Estimates, from a fitted model

Columns: ML-estimated electronic dielectric constant; ML-estimated enthalpy of formation [eV/at.]
rhombohedral Sc2Se3 (#167): 8.3, -1.9
Mn2Mg2La4SiO14: 4.56, -3.2
In4Rb10Te8Se3: 4.43, -1.1
Pr2MnCoO6: 5.6, -2.8
Cs0.97K0.03Cl: 2.58, -2.3
NiWBr6: 5.3, -0.62
Pb1.83Mg0.06V1.94O6.39: 5.1, -2.0
Pt2Ga2HgGe2Se12: 8.8, -0.44